1. Nb$_{5}$Te$_{4}$(100) [I4/m]/Ti$_{2}$O$_{3}$(0001) [R$\bar{3}$c] interface: ML-r²SCAN+rVV10 contact potential difference 0.71 eV
2. V3NbO5 [P4/nmm]: ML-r²SCAN+U energy advantage of parallel spin alignment over the best alternative arrangement -193 meV per magnetic atom